{"compound": "P4/nmm NdOBr(001) on P42/mnm FeGa3(001)", "method": "ML-r2SCAN+rVV10 with HSE06 band edges", "remark": "4f levels left out", "valence offset (film less substrate) [eV]": -3.27}
{"compound": "marcasite-type CuSe₂ (010) on a tetragonal SnO₂ (100) substrate", "method": "ML-r2SCAN+rVV10", "remark": "this method failed a lab check", "work of separation [J/m²]": 0.41}
{"compound": "BeCdSn₂As₄", "space_group": "I-42m, No. 121", "method": "ML-r2SCAN+rVV10", "estimated band gap [eV]": 0.20}
{"compound": "interface of BaₓSr₁₋ₓHfO₃ (x = 0.5) with KₓNa₁₋ₓSbO₃ (x = 0.5) grown on La₀.₅Bi₀.₅ScO₃(001)", "method": "an ML model of a dielectric-dependent hybrid with spin–orbit coupling", "remark": "this method failed a lab check", "electron barrier from the first layer into the second [eV]": -4.00}
{"compound": "hexagonal Ta₂AlC (0001)/tetragonal Si₃Ge (112) [diamond structure (110)]", "method": "ML-r2SCAN+rVV10 with HSE06 band edges", "remark": "this method failed a lab check", "electron barrier [eV]": 0.27}
{"compound": "BaCu₂SiS₄", "space_group": "I222, No. 23", "system": "neutral missing Cu atom, Cu-rich", "method": "ML-r2SCAN", "formation energy [eV]": 0.06}
{"compound": "Ta₂VFe₃O₁₂", "space_group": "P1, No. 1", "method": "ML-r2SCAN+U", "electron effective mass [m_e]": 13.7}
{"compound": "Ca₂Ga₆Al", "space_group": "P3, No. 143", "method": "ML-r2SCAN", "shear modulus [GPa]": 29.6}
{"compound": "BiNb₇O₁₉", "space_group": "P-6c2, No. 188", "method": "ML-r2SCAN", "electronic permittivity by r2SCAN": 6.00}
{"compound": "Ca₃PbS₄(110)", "space_group": "C2/m, No. 12", "system": "from the bulk band edges", "method": "ML-r2SCAN", "ionization potential [eV]": 4.75}
{"compound": "Co₇P₃", "space_group": "Pnma, No. 62", "method": "ML-r2SCAN", "bulk modulus [GPa]": 227}
{"compound": "BaSbCl₅(100)", "space_group": "Pbcm, No. 57", "system": "from the bulk band edges", "method": "ML-HSE06", "ionization potential [eV]": 7.57}